Surrogate-model predictions

Calculations on a defect pair of an interstitial Na atom and a substitutional F impurity at the O site in alpha-quartz SiO2 with surrogate HSE06 (remark: shallow levels aren't counted) yield a charge-state transition level (0/2−) referenced to the VBM of 7.59 eV.
Calculations on a defect pair of a substitutional Ti impurity at the Ga site and a substitutional Cd impurity at the Ga site in GaN with ML-predicted HSE06 (remark: shallow levels aren't counted) yield a charge-state transition level (1+/0) referenced to the VBM of 0.06 eV.
With estimated HSE06, we obtain for a defect pair of a substitutional Zn impurity at the Al site and a substitutional C impurity at the N site in AlN (remark: shallow levels aren't counted) a charge-state transition level (3+/2+) referenced to the VBM of 0.95 eV.
With estimated HSE06, we obtain for interstitial C next to interstitial Fe in 4H-SiC [P63mc] (remark: shallow levels aren't counted) a charge-state transition level (2+/1+) referenced to the VBM of 0.88 eV.
With surrogate HSE06, we obtain for a defect pair of an interstitial N atom and a substitutional Y impurity at the Al site in alpha-Al2O3 (remark: shallow levels aren't counted) an acceptor ionization energy (0/1−) of 3.65 eV.
With ML-estimated HSE06, we obtain for a defect pair of an interstitial H atom and a substitutional Be impurity at the Zr site in baddeleyite (ZrO2) a binding energy of the complex (> 0 is attractive) for Be_{Zr}²⁻ + H_{i}¹⁺ → (Be_{Zr}–H_{i})¹⁻ of 1.4 eV.
With estimated HSE06, we obtain for a defect pair of a substitutional Ga impurity at the O site and a substitutional C impurity at the O site in cubic Y2O3 [Ia-3] (remark: shallow levels aren't counted) a charge-state transition level (3+/1+) referenced to the VBM of 2.83 eV.
With ML-predicted HSE06, we obtain for a defect pair of a substitutional La impurity at the Ti site and a substitutional F impurity at the O site in rutile (TiO2) (remark: shallow levels aren't counted) a charge-state transition level (2+/1+) referenced to the VBM of 0.4 eV.
Calculations on a defect pair of a N substitutional and an Ag substitutional in Si with ML-HSE06 yield a binding energy of the complex (> 0 is attractive) for neutral defects of 1.88 eV.
With surrogate HSE06, we obtain for a defect pair of a substitutional Hf impurity at the Be site and a substitutional Ge impurity at the Be site in bromellite (BeO) a binding energy of the complex (> 0 is attractive) for Fermi level at the conduction band minimum of 0.92 eV.
With ML-r²SCAN, we obtain for Bi_{i} diffusion in hexagonal La2O3 [P-3m1] (q = +5) a migration barrier of 1.81 eV.
Calculations on a defect pair of a substitutional O impurity at the P site and a substitutional Ga impurity at the P site in InP with ML-estimated HSE06 yield a binding energy of the complex (> 0 is attractive) for Ga_{P}⁰ + O_{P}¹⁺ → (Ga_{P}–O_{P})¹⁺ of 0.46 eV.
With estimated HSE06, we obtain for a defect pair of an interstitial Na atom and a substitutional B impurity at the Ga site in GaAs a binding energy of the complex (> 0 is attractive) for B_{Ga}⁰ + Na_{i}¹⁺ → (B_{Ga}–Na_{i})¹⁺ of -0.09 eV.
Calculations on a defect pair of an interstitial Na atom and a substitutional C impurity at the N site in β-Si3N4 with ML-predicted HSE06 yield a binding energy of the complex (> 0 is attractive) for C_{N}⁰ + Na_{i}¹⁺ → (C_{N}–Na_{i})¹⁺ of 0.11 eV.
Calculations on a defect pair of an interstitial K atom and a substitutional Mg impurity at the Ge site in α-quartz GeO2 with ML-predicted HSE06 yield a binding energy of the complex (> 0 is attractive) for Mg_{Ge}²⁻ + K_{i}¹⁺ → (Mg_{Ge}–K_{i})¹⁻ of 2.16 eV.
Calculations on Ta on Cd's site next to a vacancy of Te in zinc-blende CdTe [F-43m] with surrogate HSE06 yield a binding energy of the complex (> 0 is attractive) for Ta_{Cd}¹⁺ + Va_{Te}⁰ → (Ta_{Cd}–Va_{Te})¹⁺ of 0.18 eV.
With ML-predicted r²SCAN, we obtain for Ge_{i} diffusion in ZnTe (q = -2) a migration barrier of 0.94 eV.
Calculations on P on O's site next to W on Ga's site in β-Ga2O3 [C2/m] with ML-estimated HSE06 yield a binding energy of the complex (> 0 is attractive) for P_{O}¹⁺ + W_{Ga}¹⁺ → (P_{O}–W_{Ga})²⁺ of 1.09 eV.
With ML-estimated HSE06, we obtain for a defect pair of an interstitial N atom and a vacant Ca site in CaF2 [Fm-3m] (remark: shallow levels aren't counted) a charge-state transition level (2+/1+) referenced to the VBM of 1.1 eV.
With surrogate HSE06, we obtain for a defect pair of an interstitial Cl atom and a Be substitutional in C [Fd-3m] a binding energy of the complex (> 0 is attractive) for Be_{C}¹⁻ + Cl_{i}¹⁺ → (Be_{C}–Cl_{i})⁰ of 4.21 eV.
With ML-HSE06, we obtain for a defect pair of a vacant Hf site and a substitutional Re impurity at the Hf site in baddeleyite-type HfO2 a binding energy of the complex (> 0 is attractive) for Re_{Hf}³⁺ + Va_{Hf}⁰ → (Re_{Hf}–Va_{Hf})³⁺ of -0.13 eV.
Calculations on a defect pair of an interstitial K atom and a substitutional Br impurity at the N site in zinc-blende BN with ML-estimated HSE06 yield a binding energy of the complex (> 0 is attractive) for Br_{N}⁰ + K_{i}¹⁺ → (Br_{N}–K_{i})¹⁺ of 0.35 eV.
Calculations on Ga_{i} diffusion in orthorhombic YF3 [Pnma] (q = +3) with estimated r²SCAN yield a migration barrier of 1.58 eV.